As for CsAlS2, its ML-estimated electronic dielectric constant is 3.0. As for CuGd2S4, its ML-estimated electronic dielectric constant is 7.6.